Q: What does ML-r²SCAN give for the (001) surface plane of ordered SrIn$_{0.5}$Ga$_{1.5}$ (Fmmm)?
A: The r2SCAN-calculated adsorption energy E$_{ads}$ for H$_2$O is -0.89 eV.

Q: What does ML-r²SCAN give for a crystalline VRhC$_2$/a-HfO$_2$ gate stack (remark: a learned potential made the glass; this method failed a lab check)?
A: The effective work function of the metal on the dielectric is 4.52 eV.